compound  space group  case  functional  remark  result
Be5H2Se4  I-4  at 300 K  ML-r²SCAN+rVV10  -  lattice thermal conductivity κ_pure of isotopically pure material 36 W m-1 K-1
MoNi4–zinc telluride (001) interface  -  -  ML-r²SCAN with HSE06 band edges  this method failed a lab check  n-type Schottky barrier 1.48 eV
SrIn2O4 (strontium indate)  P21/c, no. 14  -  ML-r²SCAN and HSE06  -  total (electronic + ionic) dielectric constant 18.8
amorphous Al0.8Si0.14La0.06Ox  -  -  ML-r²SCAN  a learned potential made the glass  dielectric constant κ (static) 8.9